Surrogate-model predictions

ML-HSE06 gives the Cr_i defect paired with the Al-on-Hf substitution at nearest-neighbour distance in HfO2 (space group Pca21) (remark: shallow levels aren't counted) a -3/-4 level relative to the VBM of 6.07 eV.
ML-HSE06 predicts that the B_C substitutional defect adjacent to Pt at a site normally held by Si in 3C-SiC (space group F-43m) (remark: shallow levels aren't counted) has a transition level above valence band (0/-1) of 1.23 eV.
estimated HSE06 predicts that a complex of Hf substituting for Al and In in place of one Al atom in α-Al2O3 has a binding energy of the neutral pair of 0.44 eV.
surrogate HSE06 gives the 1NN complex of Ag substituting for Si with the Mn interstitial in diamond cubic Si a binding energy with pair and constituents neutral of 2.03 eV.
ML-predicted r2SCAN predicts that Bi_int in the +1 charge state in SiO2 (space group P3221) (α-quartz) has a hopping barrier for long-range diffusion of 0.48 eV.
estimated HSE06 gives Ca on Ga's site next to Ge on Ga's site in wurtzite GaN (space group P63mc) a charge-conserving binding energy for Ca_Ga(-1) + Ge_Ga(+1) → Ca_Ga–Ge_Ga(0) of 0.56 eV.